Task: estimate the ML-r²SCAN result for rhombohedral CoMgSm (No. 166).
Answer: bare conduction-electron plasma energy Ep 2.50 eV

Task: estimate the ML-r²SCAN result for rhombohedral Ni3CuIn6Sr4 (No. 160).
Answer: bare conduction-electron plasma energy Ep 3.52 eV

Task: estimate the ML-r²SCAN result for cubic Hf2AuSe4 (No. 227).
Answer: bare conduction-electron plasma energy Ep 2.64 eV

Task: estimate the ML-r²SCAN result for monoclinic GaPdSr4 (No. 15).
Answer: bare conduction-electron plasma energy Ep 2.06 eV

Task: estimate the ML-r²SCAN result for monoclinic Zn9Pd3Ca (No. 12).
Answer: bare conduction-electron plasma energy Ep 5.37 eV

Q: What does ML-r²SCAN give for monoclinic InGaHf2 (No. 11)?
A: The bare conduction-electron plasma energy Ep is 4.18 eV.

Q: What does ML-r²SCAN+rVV10 give for tetragonal ZnAgBaSb2 (No. 119)?
A: The bare conduction-electron plasma energy Ep is 3.61 eV.

Task: estimate the ML-r²SCAN result for orthorhombic LaMgHGa2 (No. 44).
Answer: bare conduction-electron plasma energy Ep 3.17 eV

Q: What does ML-r²SCAN give for hexagonal SnZr4C3 (No. 194)?
A: The bare conduction-electron plasma energy Ep is 3.91 eV.

Task: estimate the ML-r²SCAN result for orthorhombic Ag9Rh2Ca3 (No. 71).
Answer: bare conduction-electron plasma energy Ep 3.90 eV

Q: What does ML-r²SCAN give for Rh6Zn5Sb (P6/mmm)?
A: The bare conduction-electron plasma energy Ep is 4.96 eV.

Task: estimate the ML-r²SCAN result for BaPd2Ge2 (Cmcm).
Answer: bare conduction-electron plasma energy Ep 3.19 eV

Q: What does ML-r²SCAN give for tetragonal Al4NiPd3Ca2 (No. 115)?
A: The bare conduction-electron plasma energy Ep is 5.08 eV.

Q: What does ML-r²SCAN give for tetragonal BeCaGe (No. 87)?
A: The bare conduction-electron plasma energy Ep is 1.68 eV.

Q: What does ML-r²SCAN give for orthorhombic Rh5Y3 (No. 65)?
A: The bare conduction-electron plasma energy Ep is 3.66 eV.

Task: estimate the ML-r²SCAN result for monoclinic Ta4Ba5 (No. 12).
Answer: bare conduction-electron plasma energy Ep 1.75 eV

Task: estimate the ML-r²SCAN result for monoclinic Sr2YSi3Ag2Pt2 (No. 7).
Answer: bare conduction-electron plasma energy Ep 3.41 eV

Task: estimate the ML-r²SCAN result for monoclinic CuIrRh4 (No. 12).
Answer: bare conduction-electron plasma energy Ep 5.53 eV

Task: estimate the ML-r²SCAN result for monoclinic ZnNi2Si4 (No. 12).
Answer: bare conduction-electron plasma energy Ep 5.40 eV

Task: estimate the ML-r²SCAN result for YScZn4 (Pmmm).
Answer: bare conduction-electron plasma energy Ep 4.99 eV

Q: What does ML-r²SCAN give for tetragonal InAu5Si (No. 123)?
A: The bare conduction-electron plasma energy Ep is 7.50 eV.

Task: estimate the ML-r²SCAN result for orthorhombic Mg2Si5P (No. 55).
Answer: bare conduction-electron plasma energy Ep 3.57 eV

Task: estimate the ML-r²SCAN result for orthorhombic In2AuAgEu (No. 44).
Answer: bare conduction-electron plasma energy Ep 4.64 eV

Task: estimate the ML-r²SCAN result for orthorhombic Rh2Ba7Te2 (No. 44).
Answer: bare conduction-electron plasma energy Ep 1.22 eV

Q: What does ML-r²SCAN+rVV10 give for monoclinic Bi18Sn2Ag5Te2Se7 (No. 10)?
A: The bare conduction-electron plasma energy Ep is 2.87 eV.

Task: estimate the ML-r²SCAN result for orthorhombic IrFeV2 (No. 38).
Answer: bare conduction-electron plasma energy Ep 3.35 eV

Q: What does ML-r²SCAN give for tetragonal Ag4Nb9TiZr9Sb (No. 123)?
A: The bare conduction-electron plasma energy Ep is 3.40 eV.

Task: estimate the ML-r²SCAN result for orthorhombic Bi5PtLa6 (No. 65).
Answer: bare conduction-electron plasma energy Ep 1.74 eV

Task: estimate the ML-r²SCAN result for tetragonal NiAlSc6P6 (No. 87).
Answer: bare conduction-electron plasma energy Ep 2.39 eV

Q: What does ML-r²SCAN give for cubic Al2Pd (No. 227)?
A: The bare conduction-electron plasma energy Ep is 4.43 eV.

Q: What does ML-r²SCAN give for Ag9Sn3Te4S8 (P31m)?
A: The bare conduction-electron plasma energy Ep is 1.47 eV.

Task: estimate the ML-r²SCAN result for hexagonal Y11Ge4BiC4 (No. 194).
Answer: bare conduction-electron plasma energy Ep 1.88 eV